Machine-learning estimates for known or invented materials:

ML-r2SCAN+U predicts that NbIn2O6 [P1] has a hole eff. mass of 7 m₀.

ML-DFT (r2SCAN) predicts that LaBiO<sub>2</sub>S [P3m1] has a hole eff. mass of 1.4 m₀.

ML-DFT (r2SCAN) gives Sn<sub>3</sub>GeO<sub>6</sub> [R3] a hole eff. mass of 1.0 m₀.

ML-DFT (r2SCAN) predicts that Y2Cu2O2SeS [Cmce] has a hole eff. mass of 0.9 m₀.

ML-DFT (r2SCAN) gives Na<sub>2</sub>RhO<sub>4</sub> [P-62m] a hole eff. mass of 5 m₀.

ML-r2SCAN+rVV10 predicts that Rb3Ge2Br7 [C2/m] has a hole eff. mass of 0.30 m₀.

ML-DFT (r2SCAN) predicts that Y<sub>6</sub>WO<sub>12</sub> [R-3] has a hole eff. mass of 4 m₀.

ML-r2SCAN+rVV10 gives Ga<sub>3</sub>BO<sub>6</sub> [Pnma] a hole eff. mass of 5 m₀.

ML-r2SCAN+rVV10 gives cesium hydrogen selenide [P2<sub>1</sub>/m] a hole eff. mass of 1.5 m₀.

ML-DFT (r2SCAN) gives BaReO<sub>4</sub> [I4<sub>1</sub>/a] a hole eff. mass of 13 m₀.

ML-DFT (r2SCAN) predicts that RaCa(CO<sub>3</sub>)<sub>2</sub> [P321] has a hole eff. mass of 3.0 m₀.

ML-DFT (r2SCAN) gives CsNbO<sub>2</sub>F<sub>2</sub> [Amm2] a hole eff. mass of 1.9 m₀.

ML-r2SCAN+rVV10 predicts that Cs<sub>5</sub>Na<sub>2</sub>ScGe<sub>2</sub>Br<sub>6</sub>Cl<sub>8</sub> [Pnma] has a hole eff. mass of 3.2 m₀.

ML-r2SCAN+rVV10 gives Bi<sub>2</sub>NiF<sub>12</sub> [P-1] a hole eff. mass of 20 m₀.

ML-r2SCAN+rVV10 gives Tl<sub>2</sub>Mg<sub>3</sub>Cl<sub>8</sub> [C2/m] a hole eff. mass of 1.5 m₀.

ML-DFT (r2SCAN) predicts that Rb<sub>2</sub>RhAgH<sub>6</sub> [P-3m1] has a hole eff. mass of 3 m₀.